Surrogate-model predictions for known or invented materials (not calculations)

Calculations on the (001) face of sodium disilicate (P21, no. 4) with ML-DFT (r2SCAN) yield an ionization potential (IP) of 5.4 eV.

Calculations on the (001) face of silver(I) tungstate (Fddd, no. 70) with ML-DFT (r2SCAN) yield an ionization potential (IP) of 6.3 eV.

Calculations on the (0001) face of TiSe2O8 (P-3m1, no. 164) with ML-DFT (r2SCAN) yield an ionization potential (IP) of 9.3 eV.

With ML-r²SCAN+rVV10, we obtain for the (111) face of PaO4La (Amm2, no. 38) an ionization potential (IP) of 6.0 eV.

Calculations on the (102) face of GaYLiPN4 (I-4, no. 82) with ML-DFT (r2SCAN) yield an ionization potential (IP) of 4.4 eV.

With ML-r²SCAN+rVV10, we obtain for the (11-1) face of Cd2Ge2As3P (C2, no. 5) an ionization potential (IP) of 5.2 eV.

Calculations on the (001) face of PdSeO (P21/c, no. 14) with ML-r²SCAN+rVV10 yield an ionization potential (IP) of 5.2 eV.

Calculations on the (100) face of rubidium perbromate (Pnma, no. 62) with ML-DFT-PBEsol yield an ionization potential (IP) of 7.0 eV.

Calculations on the (10-1) face of Sn2Ga3InBe2As8 (Cm, no. 8) with ML-r²SCAN+rVV10 yield an ionization potential (IP) of 5.2 eV.

With ML-DFT (r2SCAN), we obtain for the (0001) face of CaNa2Te2 (R-3m, no. 166) an ionization potential (IP) of 3.4 eV.

With ML-DFT (r2SCAN), we obtain for the (111) face of GeSeS (Pnna, no. 52) an ionization potential (IP) of 6.1 eV.

With ML-r²SCAN+rVV10, we obtain for the (100) surface of MgNb2GeO6 (Pbcm) an ionization potential (IP) of 4.4 eV.